Properties predicted by machine learning for materials that may not exist (not simulated directly).

ML-r²SCAN run on Nb₈VSnCu₆ [F4̄3m] finished: Debye temperature of the mean phonon frequency = 324 K
ML-r²SCAN run on Mn₂FeS₄ [C2/m] finished: Debye temperature of the mean phonon frequency = 373 K
ML-r²SCAN run on In₃PdCa [I4mm] finished: Debye temperature of the mean phonon frequency = 207 K
ML-r²SCAN run on Pa₂TiO₇ [Pa3̄] finished: Debye temperature of the mean phonon frequency = 627 K